Estimates, from a fitted model

For each compound: ML-estimated formation enthalpy [eV per atom]; ML-estimated room-temperature thermal conductivity [W/(m K)]; ML-estimated θ_D [K]; ML-estimated average atomic volume [Å³ per atom]
CdCo: 0.12, 24.3, 270, 16.00
bismuth monochloride: -0.64, 1.19, 120, 30.7
Ag2Si2O5: -2.1, 1.67, 330, 13.46
TaAlS2: -1.1, 10.3, 330, 17.47
Mg1.5Li1.5Hg: -0.28, 68, 240, 19.05
Eu2Si2O7: -3.4, 4.99, 430, 12.97
Pt3As2: -0.34, 18.1, 220, 16.50
Bi14CrO24: -1.3, 1.09, 230, 16.25
Ti2MnOs: -0.46, 35.8, 410, 14.25
La3Si22: -0.19, 15.8, 470, 19.06
ZnSn: -0.02, 64, 200, 21.8
GdAs2: -1.1, 2.29, 280, 22.4
Mn5Si: -0.20, 7.9, 460, 12.18
molybdenum dinitride: -0.25, 56, 740, 9.72
Br2Xe: -0.10, 1.06, 100, 38.1
LiK2BrTe (No. 221): -1.5, 0.95, 190, 32.2
ZrFe5: -0.14, 17.6, 410, 13.52
V2AlPd (No. 194): -0.37, 15.1, 400, 14.21
Al2CO5: -2.8, 7.1, 800, 9.42
GaCa2: -0.40, 3.58, 270, 30.8
PrGa3: -0.61, 22.1, 280, 20.8
Sn2Br5: -0.8, 0.53, 130, 32.0
CsIrO4 (I41/a): -1.0, 2.01, 160, 20.0
Pd2N6: 0.64, 20.7, 270, 12.75